Estimated by a model fitted to DFT

monoclinic zirconia [#14], interstitial vanadium diffusion, q=0 by estimated DFT (r2SCAN) => migration barrier 2.48 eV
anatase titanium dioxide [#141], Clᵢ diffusion, q=+3 by estimated hybrid DFT (HSE06) => migration barrier 1.48 eV
HfO2 [P21/c], Mn migration by the interstitial mechanism, monoclinic, charge 0 by ML-predicted DFT (r2SCAN) => migration barrier 2.61 eV
diamond-cubic silicon [#227], Geᵢ diffusion, q=+1 by estimated hybrid DFT (HSE06) => migration barrier 0.78 eV
θ-alumina [#12], Pdᵢ diffusion, q=+1 by ML-hybrid DFT (HSE06) => migration barrier 0.37 eV